At the ML-r²SCAN+rVV10 level, K$_{2}$VSbTe$_{2}$S$_{3}$ in #62 shows a formation energy of -0.9 eV per atom.
At the ML-DD-RSH-CAM level, Cl$_{\mathrm{S}}$ in Sc$_{2}$S$_{3}$ in #70 (remark: further charges may be stable) shows a transition level above valence band (+1/0) of 2.3 eV.